Machine-learning estimates, not calculations

estimated r2SCAN+rVV10 run on P6/mmm YGa2(0001) on Fm-3m Cs2ZrCl6(111) (remark: this method failed a lab check: work of separation) finished: interface separation energy = 0.63 J/m^2
estimated r2SCAN+rVV10 run on TiSe2(0001)/ZrB12(110) finished: interface separation energy = 1.11 J/m^2
estimated r2SCAN+rVV10 run on AlTi4N3(0001)/Tm(0001) finished: interface separation energy = 3.29 J/m^2
estimated r2SCAN+rVV10 run on Co2MnSi(110)/ZrSi2(021) finished: interface separation energy = 3.3 J/m^2
estimated r2SCAN+rVV10 run on Nb(110)/NdAlO3(11-20) (remark: this method failed a lab check: work of separation) finished: interface separation energy = 2.23 J/m^2
estimated r2SCAN+rVV10 run on Fm-3m CoSi2(110) on Pm-3m TiRe(100) finished: interface separation energy = 4.99 J/m^2
estimated r2SCAN+rVV10 run on I41/amd Sn(100) on P63/mcm Y5Ge3(0001) finished: interface separation energy = 1.93 J/m^2
estimated r2SCAN+rVV10 run on VRh3(111)/Cr3C(010) finished: interface separation energy = 5.78 J/m^2
estimated r2SCAN+rVV10 run on Pm-3m NiAl(110) on Pm-3m ZrRh3(111) finished: interface separation energy = 4.01 J/m^2
estimated r2SCAN+rVV10 run on Co2FeSi(100)/Gd3BiO3(100) (remark: this method failed a lab check: work of separation) finished: interface separation energy = 2.23 J/m^2
estimated r2SCAN+rVV10 run on Fm-3m TbN(100) on Cmc21 Gd3GaO6(110) finished: interface separation energy = 1.16 J/m^2
estimated r2SCAN+rVV10 run on Sn(100)/CoB(210) finished: interface separation energy = 1.98 J/m^2